Machine-learning estimates, not calculations

estimated HSE06 hybrid DFT run on Si, Cl_i diffusion, singly negative finished: migration barrier = 1.2 eV
ML-estimated r2SCAN meta-GGA run on Ga2O3 in C2/m, Pd_i diffusion, β-phase, triply positive finished: migration barrier = 0.97 eV